Learned estimates of DFT results for real and hypothetical materials (not simulated directly)

[ML-DFT (r2SCAN)] monoclinic PbLaMnNbO6 [P21, No. 4]: formation enthalpy = -2.68 eV atom⁻¹
[ML-DFT (r2SCAN)] tetragonal Ca2AgZn7 [P-4m2, No. 115]: formation enthalpy = -0.23 eV atom⁻¹
[ML-DFT (r2SCAN)] rhombohedral Fe6Co5Ge3Rh10 [R-3, No. 148]: formation enthalpy = -0.24 eV atom⁻¹
[ML-DFT (r2SCAN)] Mg4Nb3Sn2Ru3 [P-31m]: formation enthalpy = -0.18 eV atom⁻¹